Estimates for ideal, clean interfaces

Crystal, Functional, Remark, Work of separation W_sep [J/m²]
Fm-3m ScB12(110) on Im-3m Na(110), ML-estimated r²SCAN+rVV10, -, 1.7
interface between Rh (111) and Mo2N (100) (anti-anatase type), ML-estimated r²SCAN+rVV10, "this method has passed no lab check, and failed one on pairs that react", 4.2
MAX-phase Ti2AlN (0001)/hexagonal YCu5 (0001) interface, ML-estimated r²SCAN+rVV10, -, 4.6
β-MoTe2 (001)/orthorhombic HfSi (001) interface, ML-estimated r²SCAN+rVV10, -, 0.8
wurtzite-stannite Cu2MgSiSe4 (010)/cubic CaF2 (111) interface, ML-estimated r²SCAN+rVV10, -, 0.3
interface between Sr (111) and Mo2C (110) (ζ-Fe2N type), ML-estimated r²SCAN+rVV10, "this method has passed no lab check, and failed one on pairs that react", 2.3
cubic CoSi (111)/hexagonal Pd2Si (10-10) interface, ML-estimated r²SCAN+rVV10, -, 3.7
monoclinic TaAs2 (20-1)/rhombohedral NaHF2 (01-12) interface, ML-estimated r²SCAN+rVV10, this method failed a lab check: work of separation, 0.4
B2 HoMg (110)/tetragonal Hf3Ge (110) interface, ML-estimated r²SCAN+rVV10, -, 2.7
tetragonal NbP (001)/Ruddlesden-Popper Ca3Ti2O7 (100) interface, ML-estimated r²SCAN+rVV10, this method failed a lab check: work of separation, 1.5
pyrochlore La2Sn2O7 (100)/cubic ZnS (100) interface, ML-estimated r²SCAN+rVV10, -, 2.3
cubic ScS (100)/orthorhombic Sr2Si (001) interface, ML-estimated r²SCAN+rVV10, this method failed a lab check: work of separation, 0.6
hexagonal Ni3N (0001)/rhombohedral RbTmO2 (10-14) interface, ML-estimated r²SCAN+rVV10, this method failed a lab check: work of separation, 1.3
monoclinic MoO2 (100)/cubic LaMg (110) interface, ML-estimated r²SCAN+rVV10, -, 2.5
Zn(0001) on YF3(111) (β-YF3 structure), ML-estimated r²SCAN+rVV10, this method failed a lab check: a work of adhesion's change between two substrates, 0.3
P63/mmc Co(10-10) on Pnma GaO2H(100), ML-estimated r²SCAN+rVV10, this method failed a lab check: work of separation, 0.8
cubic MgAl2O4 (110)/orthorhombic CaZrO3 (100) interface, ML-estimated r²SCAN+rVV10, -, 2.8
L12 ThRh3 (111)/hexagonal Pd2Si (0001) interface, ML-estimated r²SCAN+rVV10, -, 3.4
orthorhombic HfSi2 (021)/trigonal SrZn2As2 (0001) interface, ML-estimated r²SCAN+rVV10, this method failed a lab check: work of separation, 1.1
TiSi2 (010) [Cmcm]/rhombohedral BaSnF6 (10-10) interface, ML-estimated r²SCAN+rVV10, this method failed a lab check: work of separation, 1.9
cubic HfO2 (110)/cubic Ca3SnO (110) interface, ML-estimated r²SCAN+rVV10, -, 1.6
bcc Mo (110)/cubic YPd3 (100) interface, ML-estimated r²SCAN+rVV10, -, 4
TiSi2 (001) [Fddd]/monoclinic MoO2 (10-1) interface, ML-estimated r²SCAN+rVV10, -, 2.3
cubic TaC (100)/cubic LaSn3 (110) interface, ML-estimated r²SCAN+rVV10, -, 1.3